Learned estimates of DFT results for possibly hypothetical materials (not calculations)

ML-DFT (r2SCAN) run on Ba1 Cu4 Ga6 [No. 187] finished: interband ε2 (2 eV) = 22.4
ML-r²SCAN+rVV10 run on cubic ZnTe(111)A/InSe(0001) (P6_3/mmc) stack, lattice match 2 finished: interface dipole = 0.37 eV
ML-hybrid DFT (HSE06) run on CsK5As2 [Fmmm] finished: estimated least direct gap = 0.72 eV
ML-r²SCAN+rVV10 with HSE06 band edges run on trigonal CaO2H2(0001) on cubic SrF2(110), lattice match 2 finished: conduction offset (film less substrate) = -1.07 eV
ML-r²SCAN+U and HSE06 run on F7 Mn6 O11 Sb3 [No. 35] finished: reflectance below the gap = 0.082
ML-DFT (r2SCAN) run on Cu1 Se2 Zr6 [No. 189] finished: interband ε2 (2 eV) = 23.4
ML-DFT (r2SCAN) run on CrNb2AsS3 [P21/m] finished: magnetisation = 0.005 T
ML-DFT (r2SCAN) run on Cu2 Er1 S4 Si1 [No. 42], T = 300 K finished: median free path (heat carriers) = 37 nm